# Properties predicted by machine learning

Within ML-r2SCAN+U, Fe2Se2O7 (P-1, No. 2) is found to have a mean field temperature of 169 K.